Learned estimates of DFT results for materials that may not exist (not simulated directly)

We ran ML-r2SCAN+rVV10 with HSE06 band edges on the PdS2 (001)/hexagonal MoTe2 (0001) heterojunction and found that its valence offset (film less substrate) is 0.00 eV.
We ran ML-r2SCAN+rVV10 with HSE06 band edges on the Na2S (111)/AgInTe2 (001) heterojunction and found that its valence offset (film less substrate) is -0.52 eV.
When the KF (100)/Pb2OClF (010) heterojunction is calculated with ML-r2SCAN+rVV10 with HSE06 band edges, the valence offset (film less substrate) is -1.12 eV.
When the AlAs (111)A/WSe2 (0001) heterojunction, fit 2 is calculated with ML-r2SCAN+rVV10 with HSE06 band edges, the valence offset (film less substrate) is 0.38 eV.